manganese silicide (Mn₅Si) (space group P6̄2m) by ML-r2SCAN meta-GGA → longitudinal speed of sound 5.4 km s⁻¹
FrNa₂Be₆La₅O₁₅ (space group C2) by ML-r2SCAN meta-GGA → longitudinal speed of sound 5.9 km s⁻¹
strontium yttrium fluoride (SrY₂F₈) (space group C2/m) by ML-r2SCAN meta-GGA → longitudinal speed of sound 5.5 km s⁻¹
Mg-Zr-Ni compound MgZrNi₂ (space group Fm3̄m) by ML-r2SCAN meta-GGA → longitudinal speed of sound 5.6 km s⁻¹
GeSb₃Te₃ (space group R3̄m) by ML-r²SCAN+rVV10 → longitudinal speed of sound 3.0 km s⁻¹
Zr₃AsN (space group Cmcm) by ML-r2SCAN meta-GGA → longitudinal speed of sound 6.5 km s⁻¹
Rh₃Zn₂Hf₃N₅F₄ (space group P4̄m2) by ML-r2SCAN meta-GGA → longitudinal speed of sound 5.4 km s⁻¹
Hf2Ga (space group P63/mmc) by ML-r2SCAN meta-GGA → longitudinal speed of sound 4.1 km s⁻¹
hafnium technetium chloride (HfTcCl₈) (space group P2/c) by ML-r²SCAN+rVV10 → longitudinal speed of sound 2.8 km s⁻¹
Ca2Ti3Si2 (space group C2/m) by ML-r2SCAN meta-GGA → longitudinal speed of sound 6.1 km s⁻¹
V5In3 (space group Cmmm) by ML-r2SCAN meta-GGA → longitudinal speed of sound 5.0 km s⁻¹
Rh₂Pd₁₁Sn₄NiTi₁₅ (space group I4mm) by ML-r2SCAN meta-GGA → longitudinal speed of sound 5.1 km s⁻¹
beryllium zinc tin arsenide (BeZnSn₂As₄) (space group I4̄) by ML-r2SCAN meta-GGA → longitudinal speed of sound 4.7 km s⁻¹
K3AgGe4 (space group Pmmn) by ML-r2SCAN meta-GGA → longitudinal speed of sound 3.0 km s⁻¹
gadolinium vanadium boride (Gd₃VB₇) (space group Cmcm) by ML-r2SCAN meta-GGA → longitudinal speed of sound 6.8 km s⁻¹
Lu₄Se₃S₂ (space group C2/m) by ML-r²SCAN+rVV10 → longitudinal speed of sound 4.0 km s⁻¹
MoNi2In8 (space group Immm) by ML-r2SCAN meta-GGA → longitudinal speed of sound 4.1 km s⁻¹
Zr3Ru2Rh (space group P4/mmm) by ML-r2SCAN meta-GGA → longitudinal speed of sound 5.4 km s⁻¹
strontium manganese tungsten oxide (SrMnWO₆) (space group P312) by ML-r²SCAN+U → longitudinal speed of sound 5.5 km s⁻¹
NiZn₉La₇Ca₃Na (space group P3̄1m) by ML-r2SCAN meta-GGA → longitudinal speed of sound 3.5 km s⁻¹
Sr-Ni-Ga compound Sr₃Ni₂Ga₃ (space group C2/m) by ML-r2SCAN meta-GGA → longitudinal speed of sound 3.8 km s⁻¹
Ca-Cd-Tl compound CaCdTl (space group P6₃/mmc) by ML-r2SCAN meta-GGA → longitudinal speed of sound 3.1 km s⁻¹
Ti-Ir-Mo compound TiIr₄Mo₅ (space group P4/mmm) by ML-r2SCAN meta-GGA → longitudinal speed of sound 5.9 km s⁻¹
Ag₃Cu₄P₆S₁₅ (space group I4/mmm) by ML-r2SCAN meta-GGA → longitudinal speed of sound 4.0 km s⁻¹
Mg-Cu-In compound Mg₂Cu₆In₅ (space group Pm3̄) by ML-r2SCAN meta-GGA → longitudinal speed of sound 4.4 km s⁻¹
ZnNiAcO4 (space group P3m1) by ML-r²SCAN+U → longitudinal speed of sound 5.5 km s⁻¹
Sc2Cr3Ge4 (space group P21/c) by ML-r2SCAN meta-GGA → longitudinal speed of sound 5.6 km s⁻¹
calcium gold germanide (Ca₅Au₄Ge) (space group P4/mmm) by ML-r2SCAN meta-GGA → longitudinal speed of sound 3.4 km s⁻¹
Mg₉Ba₃Se₁₄S (space group P4/mmm) by ML-r²SCAN+rVV10 → longitudinal speed of sound 4.3 km s⁻¹
SbAsSeS₂ (space group P2₁/c) by ML-r2SCAN meta-GGA → longitudinal speed of sound 2.7 km s⁻¹
zinc lanthanum telluride (ZnLa₂Te₄) (space group I4̄) by ML-r²SCAN+rVV10 → longitudinal speed of sound 3.5 km s⁻¹
magnesium ruthenium nitride (Mg₄RuN₄) (space group P6₃mc) by ML-r2SCAN meta-GGA → longitudinal speed of sound 7.5 km s⁻¹